According to ML-r²SCAN+rVV10 with HSE06 band edges, a film of Pb (111) on SiO2 (110) (rutile structure) has an electron barrier of 2.66 eV.

At the ML-r²SCAN with HSE06 band edges level, Ga incorporated on the Ti sublattice in Sr6TiO8 (space group Fm-3m) (remark: further charges may be stable) shows a transition level above valence band (0/-1) of 1.22 eV.